Surrogate-model predictions

compound	method	remark	work of separation [J m-2]
L12 CuAu3 (111)/hexagonal dihafnium sulfide (0001) interface	ML-r²SCAN+rVV10	-	4.11
Pb(001) on ThO2(110) (fluorite structure)	ML-r²SCAN+rVV10	this method failed a lab check: a work of adhesion's change between two substrates	0.56
tetragonal lanthanum oxychloride (001)/hexagonal copper aluminum oxide (10-10) interface	ML-r²SCAN+rVV10	-	0.27
F-43m ZnSe(110) on Fm-3m KBr(110)	ML-r²SCAN+rVV10	-	0.26
B2 YAg (110)/Chevrel-phase Mo3Te4 (01-12) interface	ML-r²SCAN+rVV10	-	1.57
rhombohedral RbDyO2 (0001)/cubic silicon (111) interface	ML-r²SCAN+rVV10	-	0.51
C2/m Nb6C5(11-1) on Fm-3m Cu(110)	ML-r²SCAN+rVV10	-	3.38
cubic lanthanum tristannide (100)/monoclinic scandium tantalate (11-1) interface	ML-r²SCAN+rVV10	this method failed a lab check: work of separation	1.03
ZrSi2-type hafnium digermanide (001)/hexagonal cadmium (0001) interface	ML-r²SCAN+rVV10	-	1.27
tetragonal PdHg (101)/tantalum nitride (11-20) (P-6m2) interface	ML-r²SCAN+rVV10	-	2.6
Pm-3m NbIr3(110) on I4/mcm Ir3Si(001)	ML-r²SCAN+rVV10	-	5.36
Pb(111) on MgCO3(10−14) (calcite structure)	ML-r²SCAN+rVV10	this method failed a lab check: a work of adhesion's change between two substrates	0.33
orthorhombic copper germanide (100)/orthorhombic potassium cuprate(III) (010) interface	ML-r²SCAN+rVV10	this method failed a lab check: work of separation	0.32
CsCl-type SmRh (110)/hexagonal rhenium (10-11) interface	ML-r²SCAN+rVV10	-	3.89
tetragonal V3B2 (100)/fcc gold (110) interface	ML-r²SCAN+rVV10	-	3.7
cubic platinum diphosphide (100)/rocksaline MgMoN2 (10-12) interface	ML-r²SCAN+rVV10	-	2.12